Estimated by a model fitted to DFT

formula & theory & remark & work of separation [J/m^2] \\
\hline
rhombohedral Al2O3(01-12)/cubic Rb2PtCl6(100) & ML-predicted r2SCAN+rVV10 & - & 0.3 \\
hexagonal Mg(0001)/orthorhombic SrHfO3(001) & ML-predicted r2SCAN+rVV10 & this method failed a lab check: work of separation & 1 \\
anti-ThCr2Si2-type Gd2BiO2(101)/cubic AgCl(110) & ML-predicted r2SCAN+rVV10 & this method failed a lab check: work of separation & 1.5 \\
hexagonal Zr(10-10)/tetragonal SrMoO4(001) & ML-predicted r2SCAN+rVV10 & this method failed a lab check: work of separation & 2.8 \\